Estimated by a model fitted to DFT

ML-estimated HSE06 gives interstitial Ga next to interstitial Ga in beta-Ga2O3 (C2/m) an Eb for Fermi energy at the conduction band edge (energy cost of separating the pair) of 0.69 eV.
ML-HSE06 gives Pt_Si-Si_i in silicon (remark: shallow levels aren't counted) a (1−/0) charge transition level above the VBM of 0.93 eV.
surrogate HSE06 predicts that C_O-Ca_Si in sinoite (disilicon dinitride oxide) has an Eb for C_O^• + Ca_Si^•• -> (C_O-Ca_Si)^••• (energy cost of separating the pair) of 3.66 eV.
surrogate HSE06 predicts that B replacing Zn next to Li replacing Zn in IGZO (InGaZnO4) (P2/m) (atomically ordered alloy) has an Eb for B_Zn^• + Li_Zn′ -> (B_Zn-Li_Zn)^× (energy cost of separating the pair) of 0.53 eV.
ML-estimated HSE06 predicts that La_Al-Cu_i in theta-alumina (remark: shallow levels aren't counted) has a (2+/3+) charge transition level above the VBM of 0.29 eV.
estimated HSE06 predicts that Mg_Si-N_i in 4H-silicon carbide (remark: shallow levels aren't counted) has a (1−/0) charge transition level above the VBM of 1.27 eV.
ML-predicted r²SCAN gives diffusion of interstitial Br in hexagonal beryllium oxide (P63mc) (wurtzite, +1 charge state) a migration barrier of 1.89 eV.
ML-HSE06 gives Fe_Sn-V_Sn in cassiterite (tin dioxide) an Eb for Fe_Sn^•• + V_Sn^× -> (Fe_Sn-V_Sn)^•• (energy cost of separating the pair) of 1.2 eV.
estimated HSE06 gives I_O-Si_Hf in monoclinic hafnium oxide an Eb for Fermi level at the host's own trapped hole's level (energy cost of separating the pair) of 1.84 eV.
surrogate HSE06 gives As_P-C_i in gallium phosphide an Eb for As_P^× + C_i′ -> (As_P-C_i)′ (energy cost of separating the pair) of 0.28 eV.
ML-predicted HSE06 gives P_Si-Li_i in α-quartz silica an Eb for P_Si^• + Li_i^• -> (P_Si-Li_i)^•• (energy cost of separating the pair) of -1.33 eV.
surrogate HSE06 gives Al_Zr-Hf_O in monoclinic ordered Hf0.5Zr0.5O2 (Pc) (an ordered alloy) (remark: shallow levels aren't counted) a (3+/5+) charge transition level above the VBM of 2.58 eV.
ML-estimated r²SCAN gives B migration by the interstitial mechanism in C (Fd-3m) (diamond-cubic, charge 0) a migration barrier of 1.17 eV.
ML-estimated HSE06 predicts that C_Ca-In_Ca in cubic calcium fluoride has an Eb for C_Ca′′′ + In_Ca′ -> (C_Ca-In_Ca)′′′′ (energy cost of separating the pair) of 1.53 eV.
ML-HSE06 gives Cl_S-Co_i in 2H-molybdenum disulfide (P63/mmc) an Eb for Fermi energy at the conduction band edge (energy cost of separating the pair) of 0.29 eV.
ML-HSE06 gives B_In-Sc_Ga in CuAu-I ordered In0.5Ga0.5As (P-4m2) (an ordered alloy) an Eb for Fermi energy at the conduction band edge (energy cost of separating the pair) of 0.17 eV.
ML-HSE06 predicts that Hf on Ga's site next to interstitial Ni in wurtzite GaN (P63mc) has an Eb for Fermi energy at mid-gap (energy cost of separating the pair) of -0.13 eV.
ML-HSE06 gives Ga_Ge-I_Si in zincblende Si0.5Ge0.5 (F-43m) (an ordered alloy) an Eb for Fermi energy at mid-gap (energy cost of separating the pair) of 0.93 eV.
surrogate HSE06 predicts that As_O-Ba_Si in hafnon (hafnium silicate) (remark: shallow levels aren't counted) has a (2+/3+) charge transition level above the VBM of 1.87 eV.
ML-estimated HSE06 gives Hf_Al-Nb_La in rhombohedral lanthanum aluminate (remark: shallow levels aren't counted) a (2+/3+) charge transition level above the VBM of 2.94 eV.
ML-predicted HSE06 gives C_O-V_Zr in m-zirconia (remark: shallow levels aren't counted) a (1−/0) charge transition level above the VBM of 3.37 eV.
ML-HSE06 gives B on Mg's site next to Zr on Mg's site in MgO (Fm-3m) an Eb for Fermi energy at the valence band edge (energy cost of separating the pair) of 0.01 eV.
ML-estimated HSE06 gives P on Cd's site next to interstitial Cu in zinc-blende CdTe (F-43m) an Eb for Fermi energy at mid-gap (energy cost of separating the pair) of -0.02 eV.
ML-predicted HSE06 predicts that Mo_Ge-Cu_i in hexagonal germanium dioxide has an Eb for Mo_Ge^•• + Cu_i^• -> (Mo_Ge-Cu_i)^••• (energy cost of separating the pair) of -1.08 eV.
surrogate HSE06 predicts that Ca_B-C_i in zincblende boron nitride has an Eb for Ca_B′ + C_i^× -> (Ca_B-C_i)′ (energy cost of separating the pair) of 1.15 eV.
ML-estimated HSE06 gives substitutional P on the Te site paired with substitutional B on the Zn site in zinc telluride an Eb for B_Zn^• + P_Te′ -> (B_Zn-P_Te)^× (energy cost of separating the pair) of 0.52 eV.
surrogate HSE06 gives Mg on Zn's site next to N on O's site in wurtzite ZnO (P63mc) an Eb for Mg_Zn^× + N_O′ -> (Mg_Zn-N_O)′ (energy cost of separating the pair) of -0.16 eV.
ML-estimated r²SCAN gives diffusion of interstitial vanadium in indium phosphide (+1 charge state) a migration barrier of 0.99 eV.
ML-HSE06 predicts that C on Y's site next to Zr on Y's site in cubic Y2O3 (Ia-3) has an Eb for C_Y′′′′ + Zr_Y^× -> (C_Y-Zr_Y)′′′′ (energy cost of separating the pair) of 1.58 eV.
surrogate r²SCAN gives vacancy-mediated I diffusion on the N sublattice in titanium nitride a migration barrier of 3.8 eV.
ML-estimated HSE06 gives vacancy-mediated P diffusion on the Ge sublattice in germanium (+1 charge state) a migration barrier of 1.53 eV.
ML-r²SCAN predicts that vacancy-mediated Si diffusion on the Se sublattice in zinc selenide (+2 charge state) has a migration barrier of 1.52 eV.